Machine-learning estimates, not calculations

When Cu3Au(111) on NbC(110) (rock salt structure) is calculated with ML-predicted r2SCAN+rVV10 (remark: this method has passed no lab check, and failed one on pairs that react), the ideal work of separation (W<sub>sep</sub>) is 3.34 J/m².
We ran ML-predicted r2SCAN+rVV10 on Fm-3m Th(100) on Cmcm FeAl6(100) and found that its separation work is 2.69 J/m².
We ran ML-predicted r2SCAN+rVV10 on Cmc21 Ag5SbS4(110) on P63/mmc Li3P(10-10) and found that its separation work is 0.56 J/m².
When Pnma SrRuO3(010) on Fd-3m YIr2(100) is calculated with ML-predicted r2SCAN+rVV10, the separation work is 3.43 J/m².
We ran ML-predicted r2SCAN+rVV10 on rhombohedral oxyfluoride-structured YOF(0001) with a Ce(001) overlayer (remark: this method failed a lab check: a work of adhesion's change between two substrates) and found that its ideal work of separation (W<sub>sep</sub>) is 0.77 J/m².
When Pnma Co2Si(001) on Pm-3m ScAl3(110) is calculated with ML-predicted r2SCAN+rVV10, the separation work is 3.48 J/m².
We ran ML-predicted r2SCAN+rVV10 on Cmcm Pd3S(111) on P42/mnm SnO2(100) (remark: this method failed a lab check: work of separation) and found that its separation work is 1.15 J/m².
When P2<sub>1</sub>3 PdGa(110) on a P4<sub>1</sub>32 Mo<sub>3</sub>Al<sub>2</sub>C(110) substrate is calculated with ML-predicted r2SCAN+rVV10, the separation work is 3.59 J/m².